Machine-learning estimates

| formula | theory | remark | ΔV$_{th}$ [V] |
|---|---|---|---|
| SiO$_2$/HfO$_2$ (amorphous, oxide dipole layer with Po/Ba = 75/25) | ML-r2SCAN meta-GGA | a learned potential made the glass; this method failed a lab check; the HfO2 is largely crystalline | -1.049 |
| amorphous SiO2/HfO2 with an oxide layer of 50% B and 50% La, at 3.6×10¹⁴ cations/cm² | ML-r2SCAN meta-GGA | a learned potential made the glass; this method failed a lab check; the HfO2 is largely crystalline | -0.466 |
| SiO$_2$/HfO$_2$ (amorphous, oxide dipole layer with Ta/La = 75/25) | ML-r2SCAN meta-GGA | a learned potential made the glass; this method failed a lab check; the HfO2 is largely crystalline | -0.264 |
| amorphous SiO2/HfO2 with an oxide layer of Mo, at 10.9×10¹⁴ cations/cm² | ML-r2SCAN meta-GGA | a learned potential made the glass; this method failed a lab check; the HfO2 is largely crystalline | -0.245 |